{"compound": "EuHfSiO5", "space_group": "#15", "method": "ML-r2SCAN", "ΔE to next CB (same spin) [eV]": 0.38}
{"compound": "Ag5Cr2F12", "space_group": "#12", "method": "ML-r2SCAN+U", "ΔE to next CB (same spin) [eV]": 0.74}
{"compound": "KAgOsBr6", "space_group": "#163", "method": "ML-r2SCAN+rVV10", "ΔE to next CB (same spin) [eV]": 0.00}
{"compound": "PtGaV2O6", "space_group": "C2/c", "method": "ML-r2SCAN+U", "ΔE to next CB (same spin) [eV]": 0.03}
{"compound": "Rb6Np2MnTeSe7", "space_group": "#2", "method": "ML-r2SCAN+rVV10", "ΔE to next CB (same spin) [eV]": 0.02}
{"compound": "SrMnWO6", "space_group": "#41", "method": "ML-r2SCAN+U", "ΔE to next CB (same spin) [eV]": 0.09}
{"compound": "TlCeSe2", "space_group": "#58", "method": "ML-r2SCAN+rVV10", "ΔE to next CB (same spin) [eV]": 0.01}
{"compound": "Nd2MgMnO8", "space_group": "R3", "method": "ML-r2SCAN+U", "ΔE to next CB (same spin) [eV]": 0.31}
{"compound": "BaCo3SnBr6F4", "space_group": "#162", "method": "ML-r2SCAN+U", "ΔE to next CB (same spin) [eV]": 0.04}
{"compound": "Cd2Ru2O7", "space_group": "#227", "method": "ML-r2SCAN", "ΔE to next CB (same spin) [eV]": 0.06}
{"compound": "SiTaVO6", "space_group": "#173", "method": "ML-r2SCAN+U", "ΔE to next CB (same spin) [eV]": 0.05}
{"compound": "La2FeBO6", "space_group": "#14", "method": "ML-r2SCAN+U", "ΔE to next CB (same spin) [eV]": 0.00}